Estimates from a network trained on simulations

crystal, space group, theory, result
Co15As4Ir2Pd24, P-4m2, ML-r²SCAN, resistivity times mean free path 15.8 ×10⁻¹⁶ Ω m²
AgGd(CO₃)₂, C2/c, ML-r²SCAN shifted to the HSE06 gap, refractive index at 589 nm 1.77